Rough figures, taken from calculations and perturbed at random.

Entry for a pair made of Si incorporated on the Ga sublattice and Fe incorporated on the Ga sublattice (Si_Ga–Fe_Ga) in wurtzite gallium(III) nitride (P63mc): approximate HSE06 E_bind (Fe_Ga^0 + Si_Ga^+1 ⇌ (Fe_Ga–Si_Ga)^+1, > 0 is attractive) = 0.03 eV.
Note that the approximate r2SCAN+rVV10 with HSE06 band edges valence band discontinuity ΔEv (positive if higher in the film) for LaInO3(110) (Pnma) covered by GaN(11-20) (P63mc) is 1.60 eV.
The approximate r2SCAN result for the GB segregation free energy of cobalt containing dissolved iodine at 750 kelvin is -1.4 eV.
For a pair made of W incorporated on the In sublattice and F incorporated on the O sublattice (W_In–F_O) in IGZO (InGaZnO4) (P2/m, long-range-ordered alloy), the (+3/+2) charge transition level below the CBM expected from approximate HSE06 is 0.7 eV.
If you need the diffusivity activation energy EA for Si migration by the vacancy mechanism in Mo (Im-3m, bcc, on Mo's site, paired with a vacancy of Mo), approximate r2SCAN gives about 4.83 eV.
The approximate HSE06 value of the (-1/-2) charge transition level below the CBM for a pair made of H at an interstitial site and a substitutional B impurity (H_i–B_C) in diamond (carbon) is -0.2 eV.
Turning to a pair made of H at an interstitial site and a substitutional Zn impurity (H_i–Zn_Si) in diamond cubic silicon, the approximate HSE06 E_bind (Fermi level at the conduction band minimum, > 0 is attractive) amounts to about 1.27 eV.
Result for migration of the La_Zr–V_Zr pair in zirconium oxide (ZrO2) (P21/c, monoclinic, net charge -5), approximate r2SCAN level, upper bound on the migration barrier in the (1 0 0) plane: 3.2 eV.
Approximate HSE06 predicts the migration energy in the (0 0 1) plane for migration of the In_Y–V_Y pair in yttrium oxyfluoride (YOF) (R-3m, rhombohedral, triply negative) to be about 3.15 eV.
The value we adopt for the approximate HSE06 E_bind (neutral pair from neutral constituents, > 0 is attractive) of a pair made of the As vacancy and Sn incorporated on the In sublattice (V_As–Sn_In) in CuAu-type InGaAs2 (long-range-ordered alloy) is -0.5 eV.
Going by approximate r2SCAN, the diffusivity activation energy EA for migration of the Ru_Al–V_Al pair in aluminum (Al) (Fm-3m, fcc) should be 2.71 eV.
Within the approximate r2SCAN approximation, the energy barrier for three-dimensional migration for migration of the Ga_Al–V_Al pair in aluminium oxide (Al2O3) (R-3c, corundum, triply negative) takes the value about 2.50 eV.
The ΔE (substituting for Si in bulk Si0.5Ge0.5, relative to the main interface site) for B in place of Ge or Si at the interface of Si0.5Ge0.5 on Si(001) (1.69×10¹⁴ per cm²) (remark: the alloy is an ordered stand-in), according to approximate HSE06, is -0.03 eV.
The approximate r2SCAN functional places the partitioning energy (bulk Si0.75Ge0.25 minus bulk Si) for Zn in place of Ge or Si at the interface of Si0.75Ge0.25 on Si(001) (1.69×10¹⁴ per cm²) (remark: the alloy is an ordered stand-in) at about -0.2 eV.
